ML-r2SCAN+rVV10 predicts that Sr(001) on Al2O3(11−20) (corundum structure) (remark: this method failed a lab check) has a work of separation of 1.2 J/m².
ML-r2SCAN+rVV10 gives Os(0001) on top of rock salt-type CaO(110) (remark: this method failed a lab check) a work of separation of 1.7 J/m².